# Properties predicted by machine learning for known or invented materials (not calculations)

According to ML-r²SCAN+U, MnSeO4 (space group Pnma) has an E_f of -1.29 eV per atom. According to ML-r²SCAN, Ac2Tm2Pa2S2O9 (space group P-1) has a total (electronic + ionic) dielectric constant of 21.9.